Approximate values: calculated results with some random noise added.

Going by approximate HSE06, the (0/5-) CTL below the CBM for a F–Si defect pair (F_O–Si_La) in A-lanthanum(III) oxide (remark: some electrons of F_O–Si_La(-5) may be the host's own; F_O–Si_La(-5) may not be converged; the host may rearrange around F_O–Si_La(-5)) should be about 0.6 eV.
For Au in hcp Co at 650 K, the Gibbs energy of GB segregation expected from approximate r2SCAN is about -0.2 eV.
Based on approximate r²SCAN+rVV10, the unrelaxed W_sep for 1L GeS in contact with Ta(110) (remark: the sheet didn't stay whole) is estimated at 5.5 J/m2.
The table lists the approximate r2SCAN E_mig within the (1 0 0) plane for S diffusing interstitially in monoclinic zirconium oxide (2- charge state) (remark: r2SCAN's barrier changed by +0.90 eV from the smaller supercell to the larger, so it may not be converged in the cell's size; The r2SCAN search in 240 sites also met a path whose top is at only about 1.1 eV) as 2.2 eV.
The (2+/+) CTL below the CBM for a Cl–vacancy defect pair (Cl_C–V_C) in 4H-silicon carbide (remark: Cl_C–v_C(+1) has rearranged away from the named sites), according to approximate HSE06, is 1.44 eV.
Turning to an Al–Si defect pair (Al_Ge–Si_Ge) in rutile germanium oxide, the approximate HSE06 pair binding energy for p-type limit, EF = Ev (> 0 is attractive) amounts to about 0.5 eV.
